Estimated by a model fitted to DFT

{"formula": "Pm-3m PrB6(111) on R-3 CaPtF6(01-12)", "xc": "estimated r2SCAN+rVV10", "remark": "this method failed a lab check: work of separation", "interface separation energy [J/m^2]": 1.62}
{"formula": "R-3m MoB2(01-12) on Fm-3m LaSb(100)", "xc": "estimated r2SCAN+rVV10", "interface separation energy [J/m^2]": 1.87}
{"formula": "tetragonal NbAs(001) covered by rock-salt HoS(100)", "xc": "estimated r2SCAN+rVV10", "interface separation energy [J/m^2]": 2.35}
{"formula": "P63/mmc Ti2AlN(0001) on R-3 CaPtF6(01-12)", "xc": "estimated r2SCAN+rVV10", "remark": "this method failed a lab check: work of separation", "interface separation energy [J/m^2]": 6.56}
{"formula": "C15 PrMg₂(100) covered by bcc Cs(100)", "xc": "estimated r2SCAN+rVV10", "interface separation energy [J/m^2]": 0.62}
{"formula": "delafossite PtCoO₂(011̄2) covered by tetragonal CrO₂(101)", "xc": "estimated r2SCAN+rVV10", "interface separation energy [J/m^2]": 1.84}
{"formula": "cubic LaPb₃(110) covered by α-V₂C(110)", "xc": "estimated r2SCAN+rVV10", "interface separation energy [J/m^2]": 3.2}
{"formula": "tetragonal ZnGeAs₂(110) covered by kagome CoSn(101̄0)", "xc": "estimated r2SCAN+rVV10", "remark": "this method failed a lab check: work of separation", "interface separation energy [J/m^2]": 1.71}
{"formula": "bcc K(111) covered by rhombohedral SrSn₂As₂(0001)", "xc": "estimated r2SCAN+rVV10", "interface separation energy [J/m^2]": 0.65}
{"formula": "rhombohedral NaHF₂(011̄2) covered by orthorhombic RuB₂(110)", "xc": "estimated r2SCAN+rVV10", "remark": "this method failed a lab check: work of separation", "interface separation energy [J/m^2]": 0.69}
{"formula": "cubic LiZn(111) covered by orthorhombic ScGe₂(010)", "xc": "estimated r2SCAN+rVV10", "interface separation energy [J/m^2]": 1.49}
{"formula": "cubic SrF₂(110) covered by tetragonal Ca₄As₂O(101)", "xc": "estimated r2SCAN+rVV10", "interface separation energy [J/m^2]": 0.73}
{"formula": "Fm-3m ThN(100) on Pm-3m TlCl(110)", "xc": "estimated r2SCAN+rVV10", "remark": "this method failed a lab check: work of separation", "interface separation energy [J/m^2]": 1.14}
{"formula": "cubic Rb₂O(111) covered by cubic RbAu(110)", "xc": "estimated r2SCAN+rVV10", "interface separation energy [J/m^2]": 0.32}
{"formula": "R-3m Bi(0001) on P63/mmc Ti(0001)", "xc": "estimated r2SCAN+rVV10", "interface separation energy [J/m^2]": 1.78}
{"formula": "cubic LaB₆(111) covered by rhombohedral B₁₃C₂(011̄2)", "xc": "estimated r2SCAN+rVV10", "interface separation energy [J/m^2]": 2.78}